Output of a DFT surrogate (not simulated directly)

With ML-r2SCAN, we obtain for orthorhombic dicalcium silicide(101) surface in #62 (from the bulk band edges) an ionisation energy of 3.06 eV.